Surrogate-model predictions

Q: What does ML-estimated HSE06 hybrid DFT give for Ti on Ga's site next to Zn on Ga's site in wurtzite GaN (P63mc)?
A: The E_b for p-type limit, E_F = E_v (> 0 is attractive) is 0.28 eV.

Q: What does estimated HSE06 hybrid DFT give for Be on Si's site next to Ge on Si's site in alpha-quartz SiO2 (P3221)?
A: The E_b for p-type limit, E_F = E_v (> 0 is attractive) is 0.29 eV.

Q: What does estimated HSE06 hybrid DFT give for the complex formed by a substitutional Ge impurity and a substitutional Pt impurity in diamond cubic elemental silicon (Fd-3m)?
A: The E_b for neutral pair from neutral constituents (> 0 is attractive) is 0.1 eV.

Q: What does surrogate HSE06 hybrid DFT give for the complex formed by a Br atom occupying an O lattice site and a Sr atom occupying a Mg lattice site in cubic magnesia (Fm-3m)?
A: The E_b for n-type limit, E_F = E_c (> 0 is attractive) is 0.46 eV.

Q: What does surrogate HSE06 hybrid DFT give for S on O's site next to Si on Ga's site in InGaZnO4 (P2/m) (an ordered alloy)?
A: The E_b for (S_O–Si_Ga)^5+ from S_O^4+ + Si_Ga^+ (> 0 is attractive) is -1.75 eV.

Task: estimate the estimated HSE06 hybrid DFT result for the complex formed by a Re atom occupying a Hf lattice site and an O interstitial in ferroelectric orthorhombic hafnium dioxide.
Answer: E_b for (Re_Hf–O_i)^0 from Re_Hf^2+ + O_i^2- (> 0 is attractive) 1.15 eV

Q: What does surrogate HSE06 hybrid DFT give for the complex formed by a B atom occupying a Ga lattice site and a vacancy on the Sb sublattice in cubic gallium(III) antimonide?
A: The E_b for neutral pair from neutral constituents (> 0 is attractive) is 0.04 eV.

Task: estimate the ML-estimated HSE06 hybrid DFT result for S on O's site next to Sr on In's site in bixbyite In2O3 (Ia-3).
Answer: E_b for (S_O–Sr_In)^+ from S_O^2+ + Sr_In^- (> 0 is attractive) 1.1 eV

Q: What does ML-estimated HSE06 hybrid DFT give for the complex formed by a Te atom occupying an As lattice site and interstitial Mn in cubic boron monoarsenide (F-43m)?
A: The E_b for (Te_As–Mn_i)^0 from Te_As^+ + Mn_i^0 + e⁻ (> 0 is attractive) is 0.23 eV.

Q: What does ML-predicted HSE06 hybrid DFT give for B on Sc's site next to interstitial Cu in cubic Sc2O3 (Ia-3)?
A: The E_b for (B_Sc–Cu_i)^3- from B_Sc^2- + Cu_i^- (> 0 is attractive) is 1.66 eV.

Task: estimate the estimated HSE06 hybrid DFT result for the complex formed by a vacancy on the La sublattice and a vacancy on the La sublattice in rhombohedral perovskite lanthanum aluminum oxide.
Answer: E_b for (V_La–V_La)^4- from V_La^2- + V_La^2- (> 0 is attractive) 0.24 eV

Q: What does surrogate HSE06 hybrid DFT give for the complex formed by a substitutional Cr impurity and a substitutional P impurity in cubic diamond (carbon)?
A: The E_b for (Cr_C–P_C)^+ from Cr_C^0 + P_C^+ (> 0 is attractive) is -0.69 eV.